# A fitted model's guesses for possibly hypothetical materials (not simulated directly)

| formula | symmetry | functional | mean linear CTE at 300 K [ppm/K] |
|---|---|---|---|
| CuAgY2O4 | P2/c | ML-r²SCAN | 3.8 |